Within ML-r²SCAN, the (001) surface of BaMgCu in I4/mmm is found to have an electron work function of 2.19 eV. PtTh in Pnma was studied in ML-r²SCAN, where its resistivity ρ at 300 K equals 29.2 μΩ cm.